Estimated by a model fitted to DFT

[ML-HSE06] ferroelectric orthorhombic HfO2, Sc on Hf's site next to interstitial Ni: binding energy with pair and constituents neutral = 3.08 eV
[ML-estimated hybrid DFT (HSE06)] 4H-silicon carbide in P6_3mc, vanadium interstitial adjacent to a phosphorus-for-carbon substitution: binding energy (P(C)^+1 + vanadium(i)^+2 ⇌ (P(C)–vanadium(i))^+3, positive = bound) = -0.75 eV